Estimates for ideal, clean interfaces

Q: What does surrogate r2SCAN+rVV10 give for tetragonal Tb2O2Te(103) with a cubic NdHg(100) overlayer (remark: this method failed a lab check: work of separation)?
A: The work of separation is 1.64 J/m².

Q: What does surrogate r2SCAN+rVV10 give for rhombohedral RbErO2(0001) with a hexagonal MoSe2(0001) overlayer?
A: The work of separation is 0.3 J/m².

Task: estimate the surrogate r2SCAN+rVV10 result for hexagonal Nb3Te4(10-10) with a tetragonal TaRu(101) overlayer.
Answer: work of separation 1.98 J/m²

Q: What does surrogate r2SCAN+rVV10 give for orthorhombic BiInO3(100) with a monoclinic Al2O3(100) overlayer?
A: The work of separation is 1.03 J/m².

Task: estimate the surrogate r2SCAN+rVV10 result for P4/mmm TaRu(110) on Pmmn Cu3Al(021).
Answer: work of separation 4.03 J/m²

Task: estimate the surrogate r2SCAN+rVV10 result for cubic KH(110) with a tetragonal SrAu2O4(110) overlayer.
Answer: work of separation 1.84 J/m²

Q: What does surrogate r2SCAN+rVV10 give for orthorhombic InS(101) with a cubic GaSb(110) overlayer?
A: The work of separation is 0.42 J/m².

Q: What does surrogate r2SCAN+rVV10 give for Pm-3m ScPt(111) on P63/mmc Pm(0001)?
A: The work of separation is 2.79 J/m².